Source of all values: a machine-learned model estimating the named method's output, not calculations or measurements. Some random noise has been added.

Going by ML-predicted HSE06, the pair binding energy (energy of the isolated neutral defects minus that of the neutral pair) for the Mo-on-Ga substitution next to substitutional Cr on the Ga site in Ga2O3 (C2/m) should be about 0.9 eV.
At the ML-predicted r2SCAN level, the segregation energy (final minus initial energy as the dopant leaves the semiconductor interior for the best interface site) for a single vanadium interstitial at the buried interface of PtSi-covered Ge(110) (remark: an idealized interface) is about -2.8 eV.
According to ML-predicted HSE06, the defect-pair binding energy (all species neutral, positive for attraction) for Be on the Cu sublattice and one Cl atom in an interstitial position on neighbouring sites in cuprite Cu2O equals 2.35 eV.
Within the ML-predicted HSE06 approximation, the pair stabilization energy (energy saved by combining two neutral defects into a neutral complex) for one As atom in place of a host Si atom and Hf at an interstitial site on neighbouring sites in Si3N4 (P63/m) takes the value 1.30 eV.
For the TaC/Si(110) interface with substitutional Ga on the Si site (remark: an idealized interface), we find the ML-predicted r2SCAN best-site segregation energy (interface minus semiconductor interior) to be -1.1 eV.
For the Mn interstitial sitting between the Rh (fcc) film and the SiGe(001) surface (remark: an idealized interface), the segregation energy (minimum dopant energy over interface sites minus its energy within the semiconductor) at the ML-predicted r2SCAN level of theory is -2.0 eV.
Property: interface segregation energy (lowest-energy interface site minus semiconductor bulk site); system: one Pt atom in an interstitial position in the interfacial region of Y2Au/Si(110) (remark: an idealized interface); ML-predicted r2SCAN value: -2.45 eV.
For reference, the ML-predicted r2SCAN solute segregation energy (energy with the dopant at its preferred interface site less that with it in the semiconductor) for a single Au interstitial at the interface that Si(001) forms with CuTe (remark: an idealized interface) is -2.2 eV.
Going by ML-predicted r2SCAN, the interface segregation energy (referenced to the dopant inside the semiconductor, negative if the best interface site attracts it) for an interstitial Cu atom located at the Si(001)/BaSi boundary (remark: an idealized interface) should be -1.56 eV.
For a system consisting of a single Se atom replacing S and In occupying one W site on neighbouring sites in WS2 (P63/mmc), the ML-predicted HSE06 neutral complex binding energy is -0.2 eV.
At the ML-predicted HSE06 level, the pair binding strength (energy by which the neutral pair lies below its separate neutral constituents) for bulk 2H-MoS2 containing the Hf_Mo substitutional defect and interstitial Al as nearest neighbours is 1.4 eV.
Checked the ML-predicted HSE06 pair dissociation energy (energy needed to split the neutral pair into isolated neutral defects) for the 1NN complex of F at a site normally held by O with a single Zn atom replacing Si in α-quartz SiO2 and got 7.06 eV.
For Sn(100) deposited over H impurities at 1.4e15 cm⁻² on ZrN(001) (rock salt structure) (remark: this method has passed no lab check, and failed one on pairs that react), the ML-predicted r2SCAN+rVV10 relaxed separation work (lower of the values for leaving the impurity on the film or on the substrate) is 1.3 J/m².
For the cumulative binding energy for a monovacancy with two In and one Al substituted in its first shell in Ge (Fd-3m) (remark: all defects neutral), the ML-predicted HSE06 value is 2.6 eV.
The ML-predicted HSE06 binding energy (energy released when two neutral defects form a neutral pair) for the first-neighbour pair formed by a single Te atom replacing O and the F_i defect in θ-Al2O3 is 0.4 eV.
The segregation energy (final minus initial energy as the dopant leaves the semiconductor interior for the best interface site) for substitutional S at the interface of Ge(001) with an overlayer of Hf5Sn3 (remark: an idealized interface), according to ML-predicted r2SCAN, is -3.8 eV.
Within ML-predicted r2SCAN+rVV10, the relaxed work of adhesion for Si3N4(0001) (α-silicon nitride structure) covered first with 2/3 ML of N and then with Ni(111) (remark: this method failed its lab check) comes to 2.27 J/m2.
